Estimates from a network trained on simulations for known or invented materials:

formula & symmetry & method & result \\
\hline
Nb3 Sn1 Ti4 (1 0 0) surface & Im$\bar{3}$m, no. 229 & an ML model of the study of adsorption in HSE06+D4 (starting from r2SCAN's structures) & H adsorption energy (HSE06+D4) -1.20 eV \\
I-42d AgInTe2(001) on P-3m1 Ge2As2Te5(0001) & - & ML-r2SCAN+rVV10 with HSE06 band edges & valence band offset E$_v$(AgInTe$_2$) − E$_v$(Ge$_2$As$_2$Te$_5$) -0.48 eV \\